GaAs0.0625Sb0.9375/In0.5625Al0.4375As0.1875Sb0.8125 on InP(001) by ML-HSE06+SOC (remark: this method failed a lab check) => valence band step from In₀.₅₆₂₅Al₀.₄₃₇₅As₀.₁₈₇₅Sb₀.₈₁₂₅ to GaAs₀.₀₆₂₅Sb₀.₉₃₇₅ 0.12 eV
interface of InSb₀.₃₁₂₅P₀.₆₈₇₅ with Al₀.₀₆₂₅In₀.₉₃₇₅As, strained to AlAs₀.₉₃₇₅Sb₀.₀₆₂₅ (001) by ML-HSE06+SOC (remark: this method failed a lab check) => valence band step from In₀.₉₃₇₅Al₀.₀₆₂₅As to InP₀.₆₈₇₅Sb₀.₃₁₂₅ 0.26 eV
interface of In₀.₃₇₅Ga₀.₆₂₅As₀.₂₅Sb₀.₇₅ with Ga₀.₆₂₅Al₀.₃₇₅Sb, strained to InAs₀.₁₂₅P₀.₈₇₅ (001) by ML-HSE06+SOC (remark: this method failed a lab check) => valence band step from Al₀.₃₇₅Ga₀.₆₂₅Sb to In₀.₃₇₅Ga₀.₆₂₅As₀.₂₅Sb₀.₇₅ 0.09 eV
interface of In₀.₅₆₂₅Al₀.₁₈₇₅Ga₀.₂₅P with Ga₀.₅₆₂₅In₀.₄₃₇₅As, strained to GaAs (001) by ML-HSE06+SOC (remark: this method failed a lab check) => valence band step from In₀.₄₃₇₅Ga₀.₅₆₂₅As to In₀.₅₆₂₅Al₀.₁₈₇₅Ga₀.₂₅P -0.72 eV
interface of InSb₀.₃₇₅P₀.₆₂₅ with GaSb₀.₃₁₂₅P₀.₆₈₇₅, strained to InP (001) by ML-HSE06+SOC (remark: this method failed a lab check) => valence band step from GaP₀.₆₈₇₅Sb₀.₃₁₂₅ to InP₀.₆₂₅Sb₀.₃₇₅ 0.14 eV
interface of AlP₀.₅₆₂₅As₀.₄₃₇₅ with In₀.₃₁₂₅Al₀.₆₈₇₅As₀.₆₂₅P₀.₃₇₅, strained to AlAs (001) by ML-HSE06+SOC (remark: this method failed a lab check) => valence band step from In₀.₃₁₂₅Al₀.₆₈₇₅As₀.₆₂₅P₀.₃₇₅ to AlAs₀.₄₃₇₅P₀.₅₆₂₅ -0.26 eV
interface of Ge₀.₁₂₅Si₀.₈₇₅ with Ge₀.₇₅Si₀.₂₅, strained to Si₀.₇₅Ge₀.₂₅ (001) by ML-HSE06+SOC (remark: this method failed a lab check) => valence band step from Si₀.₂₅Ge₀.₇₅ to Si₀.₈₇₅Ge₀.₁₂₅ -0.60 eV
interface of GaSb₀.₁₂₅As₀.₈₇₅ with Al₀.₅₆₂₅Ga₀.₄₃₇₅As₀.₈₇₅P₀.₁₂₅, strained to GaAs (001) by ML-HSE06+SOC (remark: this method failed a lab check) => valence band step from Al₀.₅₆₂₅Ga₀.₄₃₇₅As₀.₈₇₅P₀.₁₂₅ to GaAs₀.₈₇₅Sb₀.₁₂₅ 0.60 eV
interface of MgS₀.₇₅Se₀.₀₆₂₅O₀.₁₈₇₅ with Al₀.₃₇₅In₀.₆₂₅As, strained to InP (110) by ML-HSE06+SOC (remark: this method failed a lab check) => valence band step from In₀.₆₂₅Al₀.₃₇₅As to MgS₀.₇₅Se₀.₀₆₂₅O₀.₁₈₇₅ -1.97 eV
interface of In₀.₄₃₇₅Al₀.₄₃₇₅Ga₀.₁₂₅As with In₀.₁₈₇₅Al₀.₈₁₂₅As₀.₆₂₅Sb₀.₃₇₅, strained to AlAs₀.₁₈₇₅Sb₀.₈₁₂₅ (110) by ML-HSE06+SOC (remark: this method failed a lab check) => valence band step from In₀.₁₈₇₅Al₀.₈₁₂₅As₀.₆₂₅Sb₀.₃₇₅ to In₀.₄₃₇₅Al₀.₄₃₇₅Ga₀.₁₂₅As -0.14 eV
In0.3125Ga0.6875P/In0.9375Al0.0625P on GaAs(001) by ML-HSE06+SOC (remark: this method failed a lab check) => valence band step from In₀.₉₃₇₅Al₀.₀₆₂₅P to In₀.₃₁₂₅Ga₀.₆₈₇₅P -0.07 eV
interface of gallium phosphide with gallium arsenide, strained to GaAs (110) by ML-HSE06+SOC (remark: this method failed a lab check) => valence band step from GaAs to GaP -0.33 eV
interface of Ge₀.₅Si₀.₅ with Zn₀.₈₁₂₅Cd₀.₁₈₇₅S₀.₇₅Te₀.₂₅, strained to InP (001) by ML-HSE06+SOC (remark: this method failed a lab check) => valence band step from Zn₀.₈₁₂₅Cd₀.₁₈₇₅S₀.₇₅Te₀.₂₅ to Si₀.₅Ge₀.₅ 0.91 eV
AlAs/In0.3125Ga0.6875P on Al0.125Ga0.875P(001) by ML-HSE06+SOC (remark: this method failed a lab check) => valence band step from In₀.₃₁₂₅Ga₀.₆₈₇₅P to AlAs -0.03 eV
interface of Ga₀.₆₈₇₅In₀.₃₁₂₅P with Al₀.₆₈₇₅Ga₀.₃₁₂₅As₀.₁₂₅P₀.₈₇₅, strained to Ge (110) by ML-HSE06+SOC (remark: this method failed a lab check) => valence band step from Al₀.₆₈₇₅Ga₀.₃₁₂₅As₀.₁₂₅P₀.₈₇₅ to In₀.₃₁₂₅Ga₀.₆₈₇₅P 0.23 eV
GaP/Al0.125Ga0.875As on GaAs(001) by ML-HSE06+SOC (remark: this method failed a lab check) => valence band step from Al₀.₁₂₅Ga₀.₈₇₅As to GaP -0.21 eV
interface of Ga₀.₈₁₂₅Al₀.₁₈₇₅Sb with In₀.₇₅Al₀.₂₅P₀.₃₁₂₅Sb₀.₆₈₇₅, strained to GaAs (001) by ML-HSE06+SOC (remark: this method failed a lab check) => valence band step from In₀.₇₅Al₀.₂₅P₀.₃₁₂₅Sb₀.₆₈₇₅ to Al₀.₁₈₇₅Ga₀.₈₁₂₅Sb 0.16 eV
interface of Ga₀.₆₈₇₅In₀.₃₁₂₅As with Zn₀.₂₅Cd₀.₃₁₂₅Mg₀.₄₃₇₅S₀.₅Se₀.₅, strained to InP (001) by ML-HSE06+SOC (remark: this method failed a lab check) => valence band step from Zn₀.₂₅Cd₀.₃₁₂₅Mg₀.₄₃₇₅S₀.₅Se₀.₅ to In₀.₃₁₂₅Ga₀.₆₈₇₅As 1.47 eV
interface of Ga₀.₉₃₇₅In₀.₀₆₂₅Sb with In₀.₁₂₅Ga₀.₈₇₅As₀.₁₂₅Sb₀.₈₇₅, strained to InP (001) by ML-HSE06+SOC (remark: this method failed a lab check) => valence band step from In₀.₁₂₅Ga₀.₈₇₅As₀.₁₂₅Sb₀.₈₇₅ to In₀.₀₆₂₅Ga₀.₉₃₇₅Sb 0.08 eV
interface of gallium arsenide with Ge₀.₁₅₆₂₅Si₀.₈₄₃₇₅, strained to GaAs (110) by ML-HSE06+SOC (remark: this method failed a lab check) => valence band step from Si₀.₈₄₃₇₅Ge₀.₁₅₆₂₅ to GaAs -0.03 eV
interface of GaSb₀.₃₁₂₅As₀.₆₈₇₅ with Mg₀.₀₆₂₅Zn₀.₉₃₇₅Te, strained to InAs (001) by ML-HSE06+SOC (remark: this method failed a lab check) => valence band step from Zn₀.₉₃₇₅Mg₀.₀₆₂₅Te to GaAs₀.₆₈₇₅Sb₀.₃₁₂₅ 0.60 eV
interface of Ga₀.₆₂₅Al₀.₃₇₅Sb with gallium antimonide, strained to InAs (001) by ML-HSE06+SOC (remark: this method failed a lab check) => valence band step from GaSb to Al₀.₃₇₅Ga₀.₆₂₅Sb -0.16 eV
Al0.9375Ga0.0625As/In0.5Al0.5As0.375P0.625 on InP(001) by ML-HSE06+SOC (remark: this method failed a lab check) => valence band step from In₀.₅Al₀.₅As₀.₃₇₅P₀.₆₂₅ to Al₀.₉₃₇₅Ga₀.₀₆₂₅As 0.09 eV
interface of Ga₀.₂₅Al₀.₇₅P with Hg₀.₁₈₇₅Zn₀.₃₇₅Mg₀.₄₃₇₅S₀.₄₃₇₅Se₀.₅₆₂₅, strained to Si₀.₈₇₅Sn₀.₁₂₅ (001) by ML-HSE06+SOC (remark: this method failed a lab check) => valence band step from Hg₀.₁₈₇₅Zn₀.₃₇₅Mg₀.₄₃₇₅S₀.₄₃₇₅Se₀.₅₆₂₅ to Al₀.₇₅Ga₀.₂₅P 0.57 eV
interface of Sn₀.₀₉₃₇₅Ge₀.₉₀₆₂₅ with Zn₀.₂₅Mg₀.₇₅S₀.₃₇₅Se₀.₆₂₅, strained to Zn₀.₈₁₂₅Mg₀.₁₈₇₅Se (110) by ML-HSE06+SOC (remark: this method failed a lab check) => valence band step from Zn₀.₂₅Mg₀.₇₅S₀.₃₇₅Se₀.₆₂₅ to Ge₀.₉₀₆₂₅Sn₀.₀₉₃₇₅ 2.44 eV
interface of In₀.₁₈₇₅Ga₀.₈₁₂₅As₀.₆₈₇₅Sb₀.₃₁₂₅ with In₀.₀₆₂₅Al₀.₆₂₅Ga₀.₃₁₂₅As, strained to In₀.₅₆₂₅Al₀.₄₃₇₅P (001) by ML-HSE06+SOC (remark: this method failed a lab check) => valence band step from In₀.₀₆₂₅Al₀.₆₂₅Ga₀.₃₁₂₅As to In₀.₁₈₇₅Ga₀.₈₁₂₅As₀.₆₈₇₅Sb₀.₃₁₂₅ 0.84 eV
interface of Al₀.₃₇₅In₀.₆₂₅As with Al₀.₄₃₇₅In₀.₅₆₂₅As, strained to MgS₀.₉₃₇₅Se₀.₀₆₂₅ (110) by ML-HSE06+SOC (remark: this method failed a lab check) => valence band step from In₀.₅₆₂₅Al₀.₄₃₇₅As to In₀.₆₂₅Al₀.₃₇₅As 0.08 eV
interface of magnesium selenide with Al₀.₉₃₇₅Ga₀.₀₆₂₅As₀.₆₈₇₅Sb₀.₃₁₂₅, strained to InP (001) by ML-HSE06+SOC (remark: this method failed a lab check) => valence band step from Al₀.₉₃₇₅Ga₀.₀₆₂₅As₀.₆₈₇₅Sb₀.₃₁₂₅ to MgSe -1.95 eV
interface of Ga₀.₆₂₅In₀.₃₇₅As with Al₀.₇₅In₀.₂₅As, strained to In₀.₃₇₅Al₀.₆₂₅As (001) by ML-HSE06+SOC (remark: this method failed a lab check) => valence band step from In₀.₂₅Al₀.₇₅As to In₀.₃₇₅Ga₀.₆₂₅As 0.39 eV
interface of In₀.₂₅Ga₀.₇₅As₀.₆₂₅P₀.₃₇₅ with Al₀.₄₃₇₅In₀.₅₆₂₅As, strained to In₀.₆₂₅Al₀.₃₇₅As (001) by ML-HSE06+SOC (remark: this method failed a lab check) => valence band step from In₀.₅₆₂₅Al₀.₄₃₇₅As to In₀.₂₅Ga₀.₇₅As₀.₆₂₅P₀.₃₇₅ 0.29 eV
interface of AlP₀.₅As₀.₅ with Ga₀.₈₁₂₅Al₀.₁₈₇₅P, strained to GaP (110) by ML-HSE06+SOC (remark: this method failed a lab check) => valence band step from Al₀.₁₈₇₅Ga₀.₈₁₂₅P to AlAs₀.₅P₀.₅ -0.04 eV
interface of GaP₀.₇₅As₀.₂₅ with zinc selenide, strained to Si₀.₂₅Ge₀.₇₅ (001) by ML-HSE06+SOC (remark: this method failed a lab check) => valence band step from ZnSe to GaAs₀.₂₅P₀.₇₅ 0.65 eV